Estimated by a model fitted to DFT

compound; symmetry; system; functional; migration barrier [eV]
CdTe; F-43m; Ca migration by the interstitial mechanism, zinc-blende, charge +2; estimated r2SCAN; 0.94